Crystal & Symmetry & Case & Method & Heat of solution from its element [eV] \\
\hline
Mn & P4$_{1}$32 & dilute limit of Mo doping & ML-r2SCAN & 0.25 \\
Pt & Fm-3m & dilute limit of Ba doping & ML-r2SCAN & 1.43 \\
Al & Fm-3m & dilute P solute & ML-r2SCAN & 0.69 \\
Sb & R-3m & dilute limit of Zr doping & ML-r2SCAN+rVV10 & 0.27 \\